Predictions of a model fitted to DFT

[ML-r2SCAN+rVV10] a-Ga–Te–Se (19 at.% Ga, 44 at.% Te and 37 at.% Se) (remark: a learned potential made the glass): formation energy = -0.2 eV/atom
[ML-r²SCAN] Ti–Zr–Y metallic glass (81 at.% Ti, 10 at.% Zr and 9 at.% Y) (remark: a learned potential made the glass): formation energy = 0.2 eV/atom
[ML-r2SCAN+rVV10] amorphous titanium tantalum silicon zirconium oxide (Ta/(Ti+Ta+Si+Zr) = 0.32, Si/(Ti+Ta+Si+Zr) = 0.19, Zr/(Ti+Ta+Si+Zr) = 0.12) (remark: a learned potential made the glass): formation energy = -3.2 eV/atom
[ML-r2SCAN+rVV10] a-La–In–Ge–Se (55 at.% La, 4 at.% In, 20 at.% Ge and 21 at.% Se) (remark: a learned potential made the glass): formation energy = -1.1 eV/atom
[ML-r2SCAN+rVV10] amorphous yttrium silicon aluminum oxide (Si/(Y+Si+Al) = 0.29, Al/(Y+Si+Al) = 0.11) (remark: a learned potential made the glass): formation energy = -3.6 eV/atom
[ML-r2SCAN+rVV10] amorphous As38Ge30Te15S17 (remark: a learned potential made the glass): formation energy = 0.0 eV/atom
[ML-r2SCAN+rVV10] amorphous tantalum potassium phosphorus oxide (K/(Ta+K+P) = 0.18, P/(Ta+K+P) = 0.12) (remark: a learned potential made the glass): formation energy = -2.9 eV/atom
[ML-r2SCAN+rVV10] amorphous Te60Fe29H7O4 at 1.570 g/cm³ (remark: a learned potential made the glass): formation energy = 0.0 eV/atom
[ML-r2SCAN+rVV10] amorphous tantalum niobium zinc oxide (Nb/(Ta+Nb+Zn) = 0.34, Zn/(Ta+Nb+Zn) = 0.31) (remark: a learned potential made the glass): formation energy = -2.7 eV/atom
[ML-r2SCAN+rVV10] amorphous yttrium potassium oxide (K/(Y+K) = 0.11) (remark: a learned potential made the glass): formation energy = -3.6 eV/atom
[ML-r2SCAN+rVV10] amorphous Hf42Al40Sc11Ta7 oxide (remark: a learned potential made the glass): formation energy = -3.5 eV/atom
[ML-r²SCAN] Ta–Mn metallic glass (65 at.% Ta and 35 at.% Mn) (remark: a learned potential made the glass): formation energy = 0.2 eV/atom
[ML-r2SCAN+rVV10] a-Zr–Si–N (90 at.% Zr, 5 at.% Si and 5 at.% N, 3.321 g/cm3) (remark: a learned potential made the glass): formation energy = 0.1 eV/atom
[ML-r²SCAN] Fe–Ca–B metallic glass (50 at.% Fe, 24 at.% Ca and 26 at.% B) (remark: a learned potential made the glass): formation energy = 0.1 eV/atom
[ML-r²SCAN] Co–Nb–B metallic glass (48 at.% Co, 41 at.% Nb and 11 at.% B) (remark: a learned potential made the glass): formation energy = 0.0 eV/atom
[ML-r2SCAN+rVV10] amorphous hafnium titanium lanthanum niobium oxide (Ti/(Hf+Ti+La+Nb) = 0.21, La/(Hf+Ti+La+Nb) = 0.09, Nb/(Hf+Ti+La+Nb) = 0.08) (remark: a learned potential made the glass): formation energy = -3.6 eV/atom
[ML-r2SCAN+rVV10] a-W–Ga–Se (51 at.% W, 5 at.% Ga and 44 at.% Se) (remark: a learned potential made the glass): formation energy = -0.1 eV/atom
[ML-r2SCAN+rVV10] amorphous Ge67Ti33 oxynitride with 6% N (remark: a learned potential made the glass): formation energy = -2.1 eV/atom
[ML-r2SCAN+rVV10] a-Hf–Te–Se–S (61 at.% Hf, 19 at.% Te, 11 at.% Se and 9 at.% S) (remark: a learned potential made the glass): formation energy = -0.7 eV/atom
[ML-r2SCAN+rVV10] a-Ni–B–H (12 at.% Ni, 49 at.% B and 39 at.% H, 1.966 g/cm3) (remark: a learned potential made the glass): formation energy = 0.1 eV/atom
[ML-r2SCAN+rVV10] amorphous silicon hafnium lead oxide (Hf/(Si+Hf+Pb) = 0.4, Pb/(Si+Hf+Pb) = 0.12) (remark: a learned potential made the glass): formation energy = -3.1 eV/atom
[ML-r2SCAN+rVV10] a-HfLuAlON (27.5 at.% Hf, 5.4 at.% Lu, 3.3 at.% Al, 55.5 at.% O and 8.3 at.% N) (remark: a learned potential made the glass): formation energy = -3.4 eV/atom
[ML-r2SCAN+rVV10] amorphous tin zinc zirconium oxide (Zn/(Sn+Zn+Zr) = 0.31, Zr/(Sn+Zn+Zr) = 0.25) (remark: a learned potential made the glass): formation energy = -2.2 eV/atom
[ML-r2SCAN+rVV10] amorphous Ti70Nb23Ta7 oxide (remark: a learned potential made the glass): formation energy = -3.2 eV/atom
[ML-r2SCAN+rVV10] amorphous Sn35Si36Al21Zn8 oxide (remark: a learned potential made the glass): formation energy = -2.4 eV/atom
[ML-r2SCAN+rVV10] a-HfSiON (26.6 at.% Hf, 9.4 at.% Si, 48 at.% O and 16 at.% N) (remark: a learned potential made the glass): formation energy = -3.0 eV/atom
[ML-r2SCAN+rVV10] amorphous indium zirconium hafnium oxide (Zr/(In+Zr+Hf) = 0.27, Hf/(In+Zr+Hf) = 0.22) (remark: a learned potential made the glass): formation energy = -2.8 eV/atom
[ML-r2SCAN+rVV10] amorphous Al68Ti18Hf14 oxide (remark: a learned potential made the glass): formation energy = -3.3 eV/atom
[ML-r2SCAN+rVV10] a-Mg–B–Se–S (15 at.% Mg, 7 at.% B, 62 at.% Se and 16 at.% S) (remark: a learned potential made the glass): formation energy = -0.3 eV/atom
[ML-r2SCAN+rVV10] amorphous aluminum silicon boron oxide (Si/(Al+Si+B) = 0.42, B/(Al+Si+B) = 0.03) (remark: a learned potential made the glass): formation energy = -3.1 eV/atom
[ML-r²SCAN] Ni–Ta–Sn metallic glass (48 at.% Ni, 35 at.% Ta and 17 at.% Sn) (remark: a learned potential made the glass): formation energy = 0.0 eV/atom
[ML-r²SCAN] amorphous Zr66Al25Mo9 (remark: a learned potential made the glass): formation energy = -0.1 eV/atom